Wherever a method is named below, the value is a machine-learned estimate of what it would give, not a calculation or measurement. Some random noise has been added.

The ML-predicted HSE06 interstitial trapping energy for an extra Al atom between lattice sites held at a vacancy decorated with four Te on adjacent substitutional sites in Si (remark: all defects neutral) is -0.56 eV.
Property: interfacial dopant segregation energy; system: C on a host lattice site at the Si(110) face beneath a layer of AuSn (relaxed from COD 1510301) (remark: an idealized interface); ML-predicted r2SCAN value: -0.49 eV.
Method: ML-predicted r2SCAN+rVV10; property: interfacial work of separation; structure: Ni(001) in contact with RuO2(100) (rutile structure) across an interface containing 7.2 atoms of S per square nanometre (remark: this method has passed no lab check, and failed one on pairs that react); value: 0.5 J/m2.
The entry for an interface between Nb3Ge and Si(111) containing a single Cu interstitial (remark: an idealized interface) records the ML-predicted r2SCAN energy of segregation (dopant at the optimal interface site minus dopant in the semiconductor) as -2.0 eV.
In ML-predicted r2SCAN+rVV10, the work of adhesion (energy per area to part the interface into relaxed surfaces, leaving the impurity where the energy is lower) associated with Os(0001) in contact with monoclinic tungsten trioxide-type WO3(001) across an interface containing 0.88 ML of N (remark: this method failed a lab check: a work of adhesion's change between two substrates) is 0.5 J/m².
In this work, the work of separation after relaxation for Sn(100) in contact with Nb2O5(111) (B-type pentoxide structure) across an interface containing Cr at 9.9 atoms per nm² (remark: not checked against measurements) at the ML-predicted r2SCAN level is about 1.1 J/m².
The defect-defect binding energy obtained with ML-predicted HSE06 for substitutional Al on the Sc site adjacent to interstitial Zn in bixbyite Sc2O3 (remark: all defects neutral) is 1.4 eV.
